A fitted model's guesses for real and hypothetical materials (not calculations).

| formula | space group | functional | result |
|---|---|---|---|
| Li2SnCl4 | C2/m | ML-r2SCAN+rVV10 | hole mass 0.89 m_e |
| Cs2NiPdI6 | Fm-3m | ML-r2SCAN+U | hole mass 0.64 m_e |
| Hf$_2$O$_{15}$Sn$_5$Ti$_3$ | Pmm2, orthorhombic | ML-r2SCAN meta-GGA | hole mass 0.95 m_e |
| Ge$_3$Ir$_4$P$_3$S$_3$Te$_3$ | P-1, triclinic | ML-r2SCAN meta-GGA | hole mass 0.53 m_e |
| BiNaTe$_2$ | Fd-3m, cubic | ML-r2SCAN, averaged at 300 K, over all directions | mean hole mass 1.11 mₑ |
| At$_{10}$AuB$_2$C$_{10}$Cl$_5$ | Ibam, orthorhombic | ML-r2SCAN+rVV10 | hole mass 1.47 m_e |
| C$_6$H$_8$N$_2$O$_4$S | P2$_1$/m, monoclinic | ML-r2SCAN+rVV10 | hole mass 6.5 m_e |
| Cl$_2$Lu | P6$_3$/mmc, hexagonal | ML-r2SCAN meta-GGA | hole mass 1.15 m_e |
| C8H8CrF6N4Sb | P-1 | ML-r2SCAN+rVV10 | hole mass 12.2 m_e |
| F$_{24}$Fr$_3$I$_4$Tl | R-3m, rhombohedral | ML-r2SCAN+rVV10 | hole mass 11.2 m_e |
| Co$_3$O$_8$Sr$_2$ | P-1, triclinic | ML-r2SCAN+U | hole mass 3.6 m_e |
| CrHfLiSe$_4$ | P2/m, monoclinic | ML-r2SCAN meta-GGA | hole mass 0.57 m_e |